Output of a DFT surrogate for materials that may not exist (not simulated directly).

With ML-r2SCAN+rVV10 with HSE06 band edges, we obtain for CoAl (110) in contact with rutile-structured TiO$_2$ (100) an electron barrier height of 0.34 eV. With ML-r²SCAN, we obtain for the HfO$_2$–largely disordered Pb$_3$Ti interface, with 7 O/nm² at the interface (remark: a learned potential made the glass) an ideal work of separation with unrelaxed surfaces of 3.29 J m⁻². Calculations on Mn$_5$Ga$_2$Co$_2$Pd [#187] with ML-r²SCAN yield a ħω_p of 3.08 eV. With ML-r²SCAN, we obtain for MgCN$_2$ (magnesium carbodiimide) [#63] (remark: without LO-TO splitting) a top zone-centre optical mode of 2241 cm-1. With ML-r²SCAN, we obtain for SrRhGe$_3$ [#107] a bulk modulus K of 89 GPa. Calculations on the ZrO$_2$–Zn$_3$Cu interface with ML-r²SCAN (remark: a learned potential made the glass; this method failed a lab check) yield a gate electrode EWF of 3.92 eV. Calculations on La$_2$GaCrO$_6$ [#146] with ML-HSE yield an estimated VBM–CBM gap of 4.51 eV. With an ML model of a learned potential, we obtain for amorphous GaAs (atomic ratio Ga:As = 64:36) a mass per unit volume of 4.81 g/cm^3. With ML-r2SCAN with HSE06's shift, we obtain for amorphous GeAsSeS (atomic ratio Ge:As:Se:S = 29:6:42:23) (remark: a learned potential made the glass; this method failed a lab check) an estimated Tauc gap of 1.74 eV. Calculations on PbSi$_4$O$_9$ [#46] with ML-r²SCAN yield a shear modulus G of 46.0 GPa. With ML-r2SCAN+rVV10 with HSE06 band edges, we obtain for Sb(0001) on C(110) (diamond structure) an electron barrier height of 4.04 eV. Calculations on amorphous Si–Sr–O (28.1 at.% Si, 7.9 at.% Sr and 64 at.% O) with ML-r²SCAN (remark: a learned potential made the glass) yield a ΔE$_f$ of -3.01 eV atom⁻¹. Calculations on Co migration by the vacancy mechanism in PtCo2 [Fm-3m] (path: the easiest) with ML-r2SCAN on a learned potential's paths yield a migration energy of 1.05 eV. With ML-r²SCAN, we obtain for a dilute Y solute in alpha-elemental tantalum an E$_{sol}$ relative to the pure solute element of 2.10 eV. With ML-r²SCAN, we obtain for SrNi$_3$Ti$_4$O$_{12}$ [#204] a formation energy per atom of -2.69 eV atom⁻¹. With ML-r²SCAN, we obtain for the Sm$_3$Cu$_2$Sn$_3$(010) surface [#63] a work function Φ of 3.18 eV. With an ML model of a learned potential, we obtain for amorphous GeTeSe (atomic ratio Ge:Te:Se = 38:16:46) a mass per unit volume of 4.55 g/cm^3. With ML-r2SCAN+rVV10, we obtain for Na (100)/NdS$_2$ (100) (remark: this method failed a lab check) a work of separation W$_{sep}$ of 0.76 J m⁻². With ML-HSE, we obtain for interstitial H in Ca3Ir2O9 [P2/c] (remark: further charges may be stable) a (0/+) donor level above the valence band of 1.59 eV. With ML-r2SCAN+rVV10, we obtain for C$_{26}$H$_{28}$NbN$_6$O$_8$ [#2] a m$_e$* of 10.9 m_e. With ML-HSEsol, we obtain for monoclinic As1 Br3 Zn3 [Pm] an ε$_s$ of 7.6. With ML-r2SCAN, quasi-harmonic to first order, we obtain for WNiPt [#62] a mean linear thermal expansion coefficient at room temperature from r2SCAN of 7.8 ppm/K. Calculations on Ir3In on amorphous ZrO2 with ML-r²SCAN (remark: a learned potential made the glass; this method failed a lab check) yield a gate electrode EWF of 4.38 eV. Calculations on N$_{14}$H$_{12}$O$_4$ [#2] with ML-r2SCAN+rVV10 yield a m$_e$* of 9.8 m_e. Calculations on PbSnO$_3$/AgTaO$_3$ grown on NdScO$_3$(001) with an ML model of a dielectric-dependent hybrid + spin-orbit coupling (remark: this method failed a lab check) yield a conduction-band offset (AgTaO$_3$ minus PbSnO$_3$) of 0.17 eV. With ML-r²SCAN, we obtain for Rb$_{18}$Mg$_3$SiO$_{14}$ [#122] a hole effective mass m$_h$* of 11.6 m_e. With an ML model of a dielectric-dependent hybrid + spin-orbit coupling, we obtain for PbZr0.25Sn0.75O3/BaTiO3 on Ba0.5Sr0.5Sn0.25Ge0.75O3(001) (remark: this method failed a lab check) a conduction-band offset (BaTiO$_3$ minus PbZr$_{0.25}$Sn$_{0.75}$O$_3$) of -0.61 eV. Calculations on germanium at the boron position ($\mathrm{Ge_{B}}$) in ScB$_7$N$_8$ [#8] (under the most favorable growth conditions for the defect) with ML-r2SCAN with HSE06 band edges (remark: further charges may be stable) yield a defect formation energy at mid-gap of 2.19 eV. With an ML model of the study of a defect (r2SCAN, against HSE06's band edges), we obtain for arsenic at the sulfur position ($\mathrm{As_{S}}$) in CaSn$_3$S$_4$ [#166] (remark: further charges may be stable) an energy of formation of the defect with the Fermi energy at the gap centre, in the growth limit that favours it of 0.02 eV. With ML-r²SCAN, we obtain for GaCa$_2$LaAl$_4$ [#12] a shear modulus G of 36.5 GPa. With ML-r²SCAN, we obtain for AlSrO(BO3) [Pnma] (at 300 K) a monoisotopic lattice thermal conductivity of 3.5 W/mK. With ML-r²SCAN, we obtain for the Rb$_4$Hg$_2$GeSe$_6$(10$\bar{1}$0) surface [#156] a specific surface energy of 0.18 J m⁻².